Estimated by a model fitted to DFT

cubic CeO2 (110)/tetragonal BiOI (001)
functional: surrogate r2SCAN+rVV10
work of separation per unit area: 0.32 J/m²

Pm-3m ScAl3(111) on P4/nmm BaHfN2(001)
functional: surrogate r2SCAN+rVV10
remark: this method failed a lab check: work of separation
work of separation per unit area: 0.85 J/m²

γ′-Cu3Al (001)/tetragonal BaSrTi2O6 (110) [perovskite (100)]
functional: surrogate r2SCAN+rVV10
remark: this method failed a lab check: work of separation
work of separation per unit area: 1.34 J/m²

cubic Pd3Sn (100)/cubic SrTiO3 (110)
functional: surrogate r2SCAN+rVV10
remark: this method failed a lab check: work of separation
work of separation per unit area: 1.15 J/m²